Learned estimates of DFT results for materials that may not exist (not first-principles results).

| Formula | Symmetry | Method | Reflectance (650 nm) [%] |
|---|---|---|---|
| CaAg₃Zn | I4mm | ML-r²SCAN | 80.8 |
| Ho₂Al₁₃Ni₄Pt₁₅ | Cm | ML-r²SCAN | 58.5 |
| Hf₃RhZn₂ | P4/mmm | ML-r²SCAN | 59.2 |
| V2La3Cr2 | R-3m | ML-r²SCAN | 59.6 |